* Sc18Nb8Ag3Ge12 in Fm-3m: ML-r2SCAN average acoustic velocity 3.45 km s⁻¹
* Sc3CuAl3 in Imm2: ML-r2SCAN average acoustic velocity 4.45 km s⁻¹
* KMgI3 in R3m: ML-r2SCAN average acoustic velocity 1.53 km s⁻¹
* AlNiZn in Cmcm: ML-r2SCAN average acoustic velocity 3.60 km s⁻¹